According to ML-r²SCAN shifted to the HSE06 gap, Cu1 Li1 Na2 Se2 (space group P-1) has an onset of direct absorption at 1 per μm of 2.46 eV.